ML-DD-RSH-CAM predicts that a Si_B center in Sc₃BS₆ (R-3, rhombohedral) (remark: further charges may be stable) has a transition level above valence band (0/-1) of 2.19 eV.
ML-r2SCAN+rVV10 with HSE06 band edges predicts that Te vacancy in Nd2HgSiTe2O2 (C2) (remark: further charges may be stable; 4f levels left out) has a transition level above valence band (0/-1) of 1.06 eV.
ML-r2SCAN with HSE06 band edges gives a N_Ga center in ordered Ga₀.₅Sc₀.₅N (Pna2₁, orthorhombic) (remark: further charges may be stable) a transition level above valence band (0/-1) of 2.38 eV.
ML-HSE predicts that a Li_Mg center in MgWO₄ (P2/c, monoclinic) (remark: further charges may be stable) has a transition level above valence band (0/-1) of 0.76 eV.
ML-DD-RSH-CAM gives a Pb_Bi center in BiScTe₃ (R3m, rhombohedral) (remark: further charges may be stable) a transition level above valence band (0/-1) of 0.00 eV.
ML-r2SCAN+rVV10 with HSE06 band edges gives a C_As center in Sm₂DyGa₃As₆ (I-4, tetragonal) (remark: further charges may be stable; 4f levels left out) a transition level above valence band (0/-1) of 0.00 eV.
ML-HSE gives Th vacancy in Rb4Th2(P2S6)3 (P-1) (remark: further charges may be stable) a transition level above valence band (0/-1) of 1.29 eV.
ML-HSE gives a Sn_As center in Ca₂Cd₂As₂Se (R-3m, rhombohedral) (remark: further charges may be stable) a transition level above valence band (0/-1) of 0.48 eV.
ML-r2SCAN with HSE06 band edges gives a C_O center in Al₂O₃ (R-3c, rhombohedral) (remark: further charges may be stable) a transition level above valence band (0/-1) of 3.62 eV.
ML-DD-RSH-CAM predicts that a Hᵢ center in Mg₃MoN₄ (Pmn2₁, orthorhombic) (remark: further charges may be stable) has a transition level above valence band (0/-1) of 3.93 eV.
ML-HSE predicts that interstitial V in MgV2O6 (C2/m) (remark: further charges may be stable) has a transition level above valence band (0/-1) of 3.31 eV.
ML-HSE predicts that Dy on Li's site in LiCaP (F-43m) (remark: further charges may be stable; 4f levels left out) has a transition level above valence band (0/-1) of 2.41 eV.
ML-HSE gives an As_Si center in Be₂GeSiP₄ (I-4, tetragonal) (remark: further charges may be stable) a transition level above valence band (0/-1) of 1.86 eV.
ML-r2SCAN with HSE06 band edges gives a Sn_Bi center in Fr₁₀Ag₂Bi₃B₃Sb₁₀ (P6₃mc, hexagonal) (remark: further charges may be stable) a transition level above valence band (0/-1) of 0.32 eV.
ML-HSE predicts that a Co_Zr center in ordered Hf₀.₇₅Zr₀.₂₅S₂ (R-3m, rhombohedral) (remark: further charges may be stable) has a transition level above valence band (0/-1) of 0.48 eV.
ML-HSE gives a N_S center in SnGeCSN₂ (Pccn, orthorhombic) (remark: further charges may be stable) a transition level above valence band (0/-1) of 0.21 eV.
ML-DD-RSH-CAM gives a V_O center in Al₁₁O₁₅N (P1, triclinic) (remark: further charges may be stable) a transition level above valence band (0/-1) of 7.11 eV.
ML-r2SCAN with HSE06 band edges gives a Hᵢ center in C₁₂H₆N₄O₂S (P-1, triclinic) (remark: further charges may be stable) a transition level above valence band (0/-1) of 2.02 eV.
ML-r2SCAN with HSE06 band edges gives a Ga_Sn center in Cd₂SnSiP₄ (I-4, tetragonal) (remark: further charges may be stable) a transition level above valence band (0/-1) of 0.03 eV.
ML-HSE gives Pt on Zn's site in ZnWO4 (P2/c) (remark: further charges may be stable) a transition level above valence band (0/-1) of 4.16 eV.
ML-HSE gives a Cu_Cd center in Cd₂Ge₂As₃P (C2, monoclinic) (remark: further charges may be stable) a transition level above valence band (0/-1) of 0.05 eV.
ML-PBE0 gives an Al_Si center in sinoite (Si₂N₂O) (remark: further charges may be stable) a transition level above valence band (0/-1) of 1.23 eV.
ML-HSE predicts that a Sb_Sr center in Sr₂Sn (Pnma, orthorhombic) (remark: further charges may be stable) has a transition level above valence band (0/-1) of 0.47 eV.
ML-HSE predicts that a Ni_Zn center in ordered ZnSe₀.₂₅S₀.₇₅ (R3m, rhombohedral) (remark: further charges may be stable) has a transition level above valence band (0/-1) of 1.93 eV.
ML-r2SCAN with HSE06 band edges gives a Sb_Te center in BaGeTeO₆ (P312, trigonal) (remark: further charges may be stable) a transition level above valence band (0/-1) of 1.78 eV.
ML-r2SCAN with HSE06 band edges gives a N_Se center in ordered Cd₀.₂Zn₀.₈Se (I-4m2, tetragonal) (remark: further charges may be stable) a transition level above valence band (0/-1) of 0.08 eV.
ML-r2SCAN+rVV10 with HSE06 band edges gives interstitial H in BaSb2F12 (P-1) (remark: further charges may be stable) a transition level above valence band (0/-1) of 5.72 eV.
ML-r2SCAN with HSE06 band edges predicts that a C_O center in MgSeO₃ (Pnma, orthorhombic) (remark: further charges may be stable) has a transition level above valence band (0/-1) of 3.41 eV.
ML-DD-RSH-CAM predicts that a Mn_Sc center in CuScS₂ (P3m1, trigonal) (remark: further charges may be stable) has a transition level above valence band (0/-1) of 0.26 eV.
ML-DD-RSH-CAM predicts that a Li_Cd center in ordered Mg₀.₅Cd₀.₅Te (I-42d, tetragonal) (remark: further charges may be stable) has a transition level above valence band (0/-1) of 0.35 eV.
ML-r2SCAN+rVV10 with HSE06 band edges predicts that a vanadium-on-Ga substitution in BiIn₂GaS₆ (P2₁/m, monoclinic) (remark: further charges may be stable) has a transition level above valence band (0/-1) of 2.40 eV.
ML-DD-RSH-CAM predicts that Be on Ga's site in Sr3Ga2P4 (C2/c) (remark: further charges may be stable) has a transition level above valence band (0/-1) of 0.03 eV.